Zr2N2S [P-3m1] by ML-HSE06 => optical permittivity ε_opt 8.0